ML-r2SCAN gives TaCr<sub>2</sub>/InAs(110) an interface energy of 0.98 J/m².

ML-r2SCAN+rVV10 gives amorphous Si85Y15 oxynitride with 72% N (remark: a learned potential made the glass) a density of 3.33 g/cm³.

ML-r2SCAN+U predicts that UCaO<sub>4</sub> in Pbcm has a shear modulus of 52 GPa.

ML-r2SCAN with HSE06's shift gives non-crystalline bismuth niobium oxide (Nb/(Bi+Nb) = 0.23) (remark: a learned potential made the glass; this method failed a lab check) an estimated Tauc gap of 3.37 eV.

ML-r2SCAN predicts that Co<sub>4</sub>BaGe<sub>2</sub>O<sub>10</sub> in I4mm has an electronic permittivity of 5.50.

ML-HSE06 gives BaWNF5 in Cm a static dielectric constant of 8.5.

ML-r2SCAN predicts that In<sub>12</sub>As<sub>8</sub>Br<sub>3</sub>Cl in Immm has a formation energy of -0.39 eV per atom.

ML-r2SCAN with HSE06 band edges gives Al on Zn's site in Zn2V2O7 in C2/c (in the growth that favours it most) (remark: further charges may be stable) a formation energy with Fermi level in mid gap of -0.52 eV.